Estimates, from a fitted model

# ML-estimated cell parameter c [Å]; ML-estimated Debye temperature [K]; ML-estimated total thermal conductivity [W/(cm K)]; ML-estimated bulk modulus B [gigapascals]; ML-estimated volume per atom [Å³]
Ba10Ge3Pd7 (P63/mcm), 10.8 155 0.0069 34 31
Ir3P (I4/mcm), 6.5 300 0.165 310 13.7
Cs3Sc2Br9 (R-3c), 14.9 141 0.0054 14 35
tetragonal Hf0.1Ti0.9Fe0.006PbO3 (P4mm, #99), 4.36 311 0.0208 77 13.0
tetragonal K4As2H4CO9 (P-4, #81), 7.1 282 0.0108 25 14.3
hexagonal Ti5Si2.64Ru0.36 (P6_3/mcm, #193), 4.97 509 0.089 140 15.5
MoSe1.6Te0.4 (P63/mmc), 15.3 242 0.182 47 21
tetragonal CaPtSb (I4_1md, #109), 9.2 236 0.176 90 23
tetragonal MgTeO4 (I4_1/a, #88), 8.7 507 0.086 140 11.1
CePd2Sb3 (P6/mmm), 7.7 225 0.100 90 23
hexagonal NaAsPd (P-62m, #189), 5.7 236 0.127 59 18.9
Ti1.4Co6.6B2 (P4/mbm), 3.79 528 0.192 230 10.3
tetragonal DyGa10V2 (I4/mmm, #139), 8.1 358 0.178 100 16.7
rhombohedral Na2MnSe2O6 (R-3m, #166), 15.7 351 0.0167 52 13.8
tetragonal Na4PtO4 (I4/m, #87), 5.6 344 0.0243 52 13.4
rhombohedral Ba0.29Ti0.71MnO3 (R-3c, #167), 15.5 515 0.0222 150 11.2